Crystal & Method & Work of adhesion W_adh for rigid separation [J m-2] \\
\hline
monolayer MoSi2N4 on RuAl(110) & ML-r2SCAN+rVV10 & 0.4 \\
RuAl(110)–ZrS2 monolayer interface & ML-r2SCAN+rVV10 & 2.0 \\
monolayer SnSe on Sn(101) & ML-r2SCAN+rVV10 & 0.5 \\
Rh(100)–InSe monolayer interface & ML-r2SCAN+rVV10 & 1.9 \\
monolayer MoSe2 on Hf(10-10) & ML-r2SCAN+rVV10 & 2.3 \\
Nb(100)–MoSi2N4 monolayer interface & ML-r2SCAN+rVV10 & 0.8 \\
ZrTe2–MoSi2N4 monolayer interface & ML-r2SCAN+rVV10 & 0.3 \\
monolayer Sb2Te3 on Mo(100) & ML-r2SCAN+rVV10 & 4.1 \\
NiSi2(111)–BiOI monolayer interface & ML-r2SCAN+rVV10 & 0.3 \\
Cd(0001)–BiOBr monolayer interface & ML-r2SCAN+rVV10 & 0.3 \\
Zn(0001)–PbI2 monolayer interface & ML-r2SCAN+rVV10 & 0.3 \\
1T-TaS2–MoTe2 monolayer interface & ML-r2SCAN+rVV10 & 0.3 \\
Re(0001)–WSe2 monolayer interface & ML-r2SCAN+rVV10 & 1.2 \\
Sb(01-12)–SnSe2 monolayer interface & ML-r2SCAN+rVV10 & 0.4 \\
monolayer ZrS2 on Mo(110) & ML-r2SCAN+rVV10 & 2.5 \\
NiSi2(110)–WSe2 monolayer interface & ML-r2SCAN+rVV10 & 0.4 \\
NiTe2–WSSe monolayer (Se side down) interface & ML-r2SCAN+rVV10 & 0.3 \\
Pb(111)–PbI2 monolayer interface & ML-r2SCAN+rVV10 & 0.3 \\
Pb(100)–arsenene monolayer interface & ML-r2SCAN+rVV10 & 0.4 \\
Sb(01-12)–ZrS3 monolayer interface & ML-r2SCAN+rVV10 & 0.3 \\
Sn(100)–ZrSe3 monolayer interface & ML-r2SCAN+rVV10 & 0.7 \\
Sn(100)–α-In2Se3 monolayer (octahedral In down) interface & ML-r2SCAN+rVV10 & 0.5 \\
Cu(100)–Bi2Se3 monolayer interface & ML-r2SCAN+rVV10 & 1.5 \\
TiN(100)–BiOCl monolayer interface & ML-r2SCAN+rVV10 & 0.6 \\